Rough figures, taken from calculations and perturbed at random

At the approximate hybrid DFT (HSE06) level, B migration by the interstitial mechanism in TiO2 [P42/mnm] (rutile, charge +3) shows a migration barrier (along [0 0 1]) of 1 eV.
At the approximate hybrid DFT (HSE06) level, the complex formed by a Fe-on-Ga substitution and a vacant Ga site in wurtzite gallium nitride [P6$_3$mc] shows a binding energy (positive if they attract) (Fe_Ga(0) + v_Ga(-2) → Fe_Ga–v_Ga(-2)) of 0.22 eV.